Li2S(110) grown on hexagonal MoS2(0001); ML-r²SCAN+rVV10 with HSE06 band edges; barrier height for holes going from Li2S to MoS2: -0.35 eV
RbLaS2(10-14) grown on AlAs(100), lattice match 2; ML-r²SCAN+rVV10 with HSE06 band edges; barrier height for holes going from RbLaS2 to AlAs: -1.64 eV
rhombohedral GeTe(11-20) grown on LaInO3(100); ML-r²SCAN+rVV10 with HSE06 band edges; barrier height for holes going from GeTe to LaInO3: 3.27 eV
BaMg2Bi2(0001) grown on MoSe2(0001); ML-r²SCAN+rVV10 with HSE06 band edges; barrier height for holes going from BaMg2Bi2 to MoSe2: 1.46 eV
P-31m BaSb2O6(10-11) on Fm-3m Rb2S(110); ML-r²SCAN+rVV10 with HSE06 band edges; barrier height for holes going from BaSb2O6 to Rb2S: -2.51 eV
TmNiSb(110) grown on InP(100); ML-r²SCAN+rVV10 with HSE06 band edges (remark: 4f levels left out); barrier height for holes going from TmNiSb to InP: 0.91 eV
SrF2(110) grown on Li2S(110), lattice match 2; ML-r²SCAN+rVV10 with HSE06 band edges; barrier height for holes going from SrF2 to Li2S: -4.57 eV
SnO2(100) grown on CsH(100); ML-r²SCAN+rVV10 with HSE06 band edges; barrier height for holes going from SnO2 to CsH: -3.12 eV